Estimated by a model fitted to DFT

When the complex formed by a Te atom occupying an O lattice site and an O interstitial (Te$_\text{O}$–O$_\text{i}$) in monoclinic hafnium(IV) oxide is calculated with ML-HSE06 (remark: shallow levels aren't counted), the transition level above valence band (+2/0) is 2.44 eV.